Estimates, from a fitted model

# ML-estimated mean atomic volume [Å³]; ML-estimated heat of formation [eV/atom]
Cu4NiSn2O7 (C2): 12.4, -1.2
BaIn<sub>0.09</sub>Ge<sub>2.91</sub>Pt: 22, -0.66
LuC6H6O2F: 10.2, -0.71
Yb<sub>2</sub>CoTe<sub>4</sub>: 28, -1.1
ZnAgBi (P63/mmc): 22, 0.00
CaMgGe<sub>2</sub>O<sub>6</sub>: 11.7, -2.6
Al2B2P2HN10 (P212121): 11.1, -0.77
KNdAg<sub>2</sub>S<sub>3</sub>: 24, -1.3
SnCeP2H2CS7 (P21/c): 21, -0.62
Li<sub>7</sub>Co<sub>3</sub>O<sub>8</sub>: 8.6, -1.8
Al2PtO4F2: 10.2, -2.6
Dy<sub>3</sub>In<sub>3</sub>As<sub>2</sub>P<sub>4</sub>: 24, -0.9
NaH6CN2BrO2: 11.9, -0.8
Ce<sub>3</sub>I<sub>3</sub>Ru: 35, -1.2
MnH₉N₁.₈S₀.₂Cl₃O₂ (P2₁/c): 11.4, -0.9
CuH6N3S3I: 14.4, -0.09
monoclinic TlMn<sub>2</sub>I<sub>5</sub> (No. 14): 37, -0.73
Ba<sub>3</sub>CaAl<sub>2</sub>Sb<sub>2</sub>O<sub>12</sub>: 12.7, -2.9
Li5RbCTe3O3: 21, -1.4
Cr2Se3O12 (R-3): 13.2, -1.2
PtGaRu: 14.4, -0.37
LiBe<sub>2</sub>InO<sub>3</sub>F<sub>2</sub>: 10.0, -2.8
NSe<sub>7</sub>Cl<sub>2</sub>: 27, 0.05
RhSn<sub>6</sub>Ir<sub>6</sub>: 18.5, -0.32